Machine-learning estimates for known or invented materials (not first-principles results):

crystal; space group; theory; wavelength (dip in reflectance) [nm]
Ti3Co3Ir2Rh4; P4/mmm; ML-r²SCAN; 602